ML estimates for possibly hypothetical materials

ML-r2SCAN run on Li2HfMoO6 (P21/c) finished: ε_elec from r2SCAN = 5.42
ML-PBEsol+U run on ordered Sr0.6Ba0.4O (P1) finished: ε_inf = 4.04
ML-HSE06 run on ordered K2Sn0.4Ge0.6Te1.2S1.8 (Pm) finished: ε_inf = 4.42
ML-r2SCAN run on Bi2F4O (C2/c) finished: ε_inf = 3.76
ML-HSE06 run on Cu4Se4Zr (I-42m) finished: ε_inf = 7.43
ML-r2SCAN run on GeNaSb (P63mc) finished: ε_inf = 12.1
ML-r2SCAN run on FeLi3O7Si2 (P4/mmm) finished: ε_elec from r2SCAN = 3.07
ML-r2SCAN run on Ba2DySb3Te8 (C2/m) finished: ε_inf = 13.5
ML-r2SCAN run on Tl3VSe4 (Pnma) finished: ε_inf = 8.4
ML-r2SCAN and HSE06 run on F6MgOs (R-3) finished: ε_inf = 2.31
ML-r2SCAN run on Mg8Zn4O3F18 (P42/nmc) finished: ε_elec from r2SCAN = 2.28
ML-HSE06 run on H8N4NaY (P21) finished: ε_inf = 2.65
ML-r2SCAN run on InLaO3 (Imma) finished: ε_inf = 4.50
ML-HSE06 run on MnP5Si (C2/m) finished: ε_inf = 14.5
ML-HSE06 run on ordered K0.5Na1.5ReO4 (R3) finished: ε_inf = 2.82
ML-HSE06 run on AgPN2 (I-42d) finished: ε_inf = 5.24